Calculated results with some random noise added

Crystal  Space group  System  Theory  Result
zinc-blende GaAs  F-43m  Be_Ga-Te_As complex  approximate HSE06  binding energy (Fermi level at the conduction band's bottom) 0.4 eV
α-Al2O3  -  F_O-H_i complex  approximate HSE06  binding energy (positive if they attract) (F_O(+1) + H_i(+1) → F_O–H_i(+2)) -0.11 eV